Estimated by a model fitted to DFT

Compound  Theory  Remark  Result
CuPd (110) coating on Mo$_2$B (101)  ML-predicted r2SCAN+rVV10  this method has passed no lab check, and failed one on pairs that react  separation work 4.1 J m⁻²
fluorite-type NiSi$_2$ (111) on top of cubic RbF (100)  ML-predicted r2SCAN+rVV10  this method failed a lab check: work of separation  ideal work of separation (W$_{sep}$) 0.4 J m⁻²
cubic LaPd$_3$ (111) on top of cubic YB$_6$ (111)  ML-predicted r2SCAN+rVV10  -  ideal work of separation (W$_{sep}$) 3 J m⁻²
hexagonal YB$_2$ (10$\bar{1}$1) on top of C15 NdPt$_2$ (111)  ML-predicted r2SCAN+rVV10  -  ideal work of separation (W$_{sep}$) 3.1 J m⁻²
cubic Pd$_3$Sn (110) on top of cubic BaSnO$_3$ (110)  ML-predicted r2SCAN+rVV10  this method failed a lab check: work of separation  ideal work of separation (W$_{sep}$) 1.5 J m⁻²
orthorhombic ScGe (111) on top of rhombohedral MgAl$_2$Se$_4$ (0001)  ML-predicted r2SCAN+rVV10  this method failed a lab check: work of separation  ideal work of separation (W$_{sep}$) 0.4 J m⁻²
fcc Co (100) on top of orthorhombic Pd$_7$Se$_4$ (100)  ML-predicted r2SCAN+rVV10  -  ideal work of separation (W$_{sep}$) 2.7 J m⁻²
Cd(0001) on NbN(001) (rock salt structure)  ML-predicted r2SCAN+rVV10  this method has passed no lab check, and failed one on pairs that react  separation work 1.1 J m⁻²
cubic TiIr$_3$ (110) on top of orthorhombic SnS (100)  ML-predicted r2SCAN+rVV10  this method failed a lab check: work of separation  ideal work of separation (W$_{sep}$) 2.7 J m⁻²
Cmcm Fe3Al2Si4(021) on R-3m CuRhO2(10-14)  ML-predicted r2SCAN+rVV10  this method failed a lab check: work of separation  ideal work of separation (W$_{sep}$) 3.1 J m⁻²
scheelite CaWO$_4$ (001) on top of orthorhombic K$_2$Se$_3$ (010)  ML-predicted r2SCAN+rVV10  -  ideal work of separation (W$_{sep}$) 0.5 J m⁻²
fcc Cu (110) on top of hexagonal AuSn (10$\bar{1}$0)  ML-predicted r2SCAN+rVV10  -  ideal work of separation (W$_{sep}$) 2.2 J m⁻²
cubic Mo$_3$Si (100) on top of half-Heusler LiZnN (100)  ML-predicted r2SCAN+rVV10  this method failed a lab check: work of separation  ideal work of separation (W$_{sep}$) 3.4 J m⁻²
trigonal Ta$_2$C (10$\bar{1}$0) on top of tetragonal W$_5$Si$_3$ (100)  ML-predicted r2SCAN+rVV10  -  ideal work of separation (W$_{sep}$) 4.1 J m⁻²
bcc Na (110) on top of tetragonal AgInS$_2$ (101)  ML-predicted r2SCAN+rVV10  this method failed a lab check: work of separation  ideal work of separation (W$_{sep}$) 1.5 J m⁻²
cubic PbSe (100) on top of tetragonal BAsO$_4$ (100)  ML-predicted r2SCAN+rVV10  -  ideal work of separation (W$_{sep}$) 0.3 J m⁻²
tetragonal Nb$_5$Se$_4$ (100) on top of monoclinic TaON (100)  ML-predicted r2SCAN+rVV10  this method failed a lab check: work of separation  ideal work of separation (W$_{sep}$) 1.1 J m⁻²
hexagonal TiSe (10$\bar{1}$0) on top of marcasite-type CuSe$_2$ (010)  ML-predicted r2SCAN+rVV10  -  ideal work of separation (W$_{sep}$) 1 J m⁻²
P63/mmc Er(0001) on Pnma HfSi(110)  ML-predicted r2SCAN+rVV10  -  ideal work of separation (W$_{sep}$) 2.8 J m⁻²
tetragonal NbAs (001) on top of cubic Ge (111)  ML-predicted r2SCAN+rVV10  this method failed a lab check: work of separation  ideal work of separation (W$_{sep}$) 3.2 J m⁻²
cubic HfW$_2$ (100) on top of antiperovskite Sr$_3$BiN (100)  ML-predicted r2SCAN+rVV10  this method failed a lab check: work of separation  ideal work of separation (W$_{sep}$) 2.6 J m⁻²
cubic ZnS (110) on top of cubic BAs (110)  ML-predicted r2SCAN+rVV10  -  ideal work of separation (W$_{sep}$) 0.8 J m⁻²
rhombohedral Ni$_3$C (10$\bar{1}$4) on top of orthorhombic Nb$_2$B$_3$ (010)  ML-predicted r2SCAN+rVV10  -  ideal work of separation (W$_{sep}$) 5.3 J m⁻²
cubic SrPd$_2$ (100) on top of MoSi2-type TaNi$_2$ (001)  ML-predicted r2SCAN+rVV10  -  ideal work of separation (W$_{sep}$) 3.1 J m⁻²
L10 NbIr (101) on top of orthorhombic BaBr$_2$ (001)  ML-predicted r2SCAN+rVV10  this method failed a lab check: work of separation  ideal work of separation (W$_{sep}$) 0.8 J m⁻²
rutile RuO$_2$ (110) on top of stannite Cu$_2$CdSnTe$_4$ (001)  ML-predicted r2SCAN+rVV10  this method failed a lab check: work of separation  ideal work of separation (W$_{sep}$) 0.8 J m⁻²
orthorhombic La$_3$TaO$_7$ (001) on top of monoclinic Cu$_2$GeSe$_3$ (010)  ML-predicted r2SCAN+rVV10  -  ideal work of separation (W$_{sep}$) 1 J m⁻²
F-43m NiMnSb(111) on P-3m1 PtS2(0001)  ML-predicted r2SCAN+rVV10  this method failed a lab check: work of separation  ideal work of separation (W$_{sep}$) 1.9 J m⁻²
orthorhombic MoP$_2$ (010) on top of cubic TaN (100)  ML-predicted r2SCAN+rVV10  -  ideal work of separation (W$_{sep}$) 1.9 J m⁻²
P4/mmm CuAu(101) on Pnma MoO3(100)  ML-predicted r2SCAN+rVV10  this method failed a lab check: work of separation  ideal work of separation (W$_{sep}$) 0.6 J m⁻²
tetragonal ZrAl$_3$ (001) on top of chalcopyrite MgGeP$_2$ (110)  ML-predicted r2SCAN+rVV10  this method failed a lab check: work of separation  ideal work of separation (W$_{sep}$) 1.6 J m⁻²
Fm-3m YSe(100) on P6/mmm ThNi2(10-11)  ML-predicted r2SCAN+rVV10  -  ideal work of separation (W$_{sep}$) 1.4 J m⁻²